A fitted model's guesses for materials that may not exist (not calculations).

Q: What does ML-r²SCAN give for Sm₃AlO₆ [Cmc2₁] (at 300 K)?
A: The κL (isotopically pure) is 4.9 W/(m·K).

Q: What does ML-r²SCAN give for Hg3BeTe4 [P63cm] (at 300 K)?
A: The κL (isotopically pure) is 0.62 W/(m·K).

Q: What does ML-r2SCAN+rVV10 give for Ac₈In₄Se₃S₂₁ [R3] (at 300 K)?
A: The κL (isotopically pure) is 0.84 W/(m·K).

Task: estimate the ML-r²SCAN result for Sr2SnO4 [Imma] (at 300 K).
Answer: κL (isotopically pure) 5.9 W/(m·K)

Task: estimate the ML-r2SCAN+rVV10 result for Cu₆HfTaTe₇Ga [R3m] (temperature: 300).
Answer: isotope-pure κph at T = 300 K, averaged over directions (BTE, r2SCAN) 2.54 W/(m·K)

Task: estimate the ML-r²SCAN result for Y₂MoO₆ [Pca2₁] (at 300 K).
Answer: κL (isotopically pure) 2.64 W/(m·K)

Task: estimate the ML-r2SCAN+U result for CrMg(PO4)2F2 [P31c] (at 300 K).
Answer: κL (isotopically pure) 4.5 W/(m·K)

Task: estimate the ML-r²SCAN result for GdSiO3 [P-31m] (at 300 K).
Answer: κL (isotopically pure) 10.7 W/(m·K)

Q: What does ML-r2SCAN+rVV10 give for PbZnTe₂ [R3m] (temperature: 300)?
A: The isotope-pure κph at T = 300 K, averaged over directions (BTE, r2SCAN) is 1.76 W/(m·K).

Task: estimate the ML-r2SCAN+rVV10 result for Zn4BeTe5 [I-4] (at 300 K).
Answer: κL (isotopically pure) 15.3 W/(m·K)

Task: estimate the ML-r²SCAN result for SrCaLaBiO₆ [Pc] (at 300 K).
Answer: κL (isotopically pure) 2.36 W/(m·K)

Q: What does ML-r²SCAN give for GaB15As8P8 [C2] (at 300 K)?
A: The κL (isotopically pure) is 145 W/(m·K).